{"formula": "Sn0.84Ta0.16O2.08 glass", "xc": "ML-r2SCAN+rVV10", "remark": "a learned potential made the glass", "density [g/cm³]": 6.8}
{"formula": "Ga21S70Sn9 glass", "xc": "ML-r2SCAN+rVV10", "remark": "a learned potential made the glass", "density [g/cm³]": 3.2}
{"formula": "Y0.86Si0.14O1.57 glass", "xc": "ML-r2SCAN+rVV10", "remark": "a learned potential made the glass", "density [g/cm³]": 4.9}
{"formula": "Sn0.75In0.11Zn0.09Ta0.05O1.88 glass", "xc": "ML-r2SCAN+rVV10", "remark": "a learned potential made the glass", "density [g/cm³]": 6.7}
{"formula": "amorphous Hf43Si32K25 oxynitride with 50% N", "xc": "ML-r2SCAN+rVV10", "remark": "a learned potential made the glass", "density [g/cm³]": 6.1}
{"formula": "non-crystalline B8Co29Fe55Ta8", "xc": "ML-DFT-r2SCAN", "remark": "a learned potential made the glass", "density [g/cm³]": 9.0}
{"formula": "amorphous Sb62Hf12Se18Te8", "xc": "ML-r2SCAN+rVV10", "remark": "a learned potential made the glass", "density [g/cm³]": 6.6}
{"formula": "Y0.73Zr0.14Al0.13O1.57 glass", "xc": "ML-r2SCAN+rVV10", "remark": "a learned potential made the glass", "density [g/cm³]": 5.0}
{"formula": "Ge0.51W0.4In0.09O2.355 glass", "xc": "ML-r2SCAN+rVV10", "remark": "a learned potential made the glass", "density [g/cm³]": 4.7}
{"formula": "Ge0.67Zn0.33O1.67 glass", "xc": "ML-r2SCAN+rVV10", "remark": "a learned potential made the glass", "density [g/cm³]": 4.5}
{"formula": "Ga0.51Zn0.32W0.17O1.595 glass", "xc": "ML-r2SCAN+rVV10", "remark": "a learned potential made the glass", "density [g/cm³]": 5.6}
{"formula": "Ge0.44Hf0.24Zr0.23Si0.09O2 glass", "xc": "ML-r2SCAN+rVV10", "remark": "a learned potential made the glass", "density [g/cm³]": 5.4}
{"formula": "amorphous Fe29Si15P35Al21", "xc": "ML-DFT-r2SCAN", "remark": "a learned potential made the glass", "density [g/cm³]": 4.5}
{"formula": "Ta0.57Lu0.3Si0.13O2.135 glass", "xc": "ML-r2SCAN+rVV10", "remark": "a learned potential made the glass", "density [g/cm³]": 7.5}
{"formula": "Ge17In11Se72 glass", "xc": "ML-r2SCAN+rVV10", "remark": "a learned potential made the glass", "density [g/cm³]": 4.5}
{"formula": "amorphous W36Zn31Fe20Al13 oxide", "xc": "ML-r2SCAN+rVV10", "remark": "a learned potential made the glass", "density [g/cm³]": 5.6}